Machine-learning estimates, not calculations

ferroelectric orthorhombic HfO₂, Na–Lu complex (Naᵢ–Lu_{Hf}) by ML-estimated HSE06 (remark: shallow levels aren't counted) → charge-state transition level (1+/0) under the CBM 5.66 eV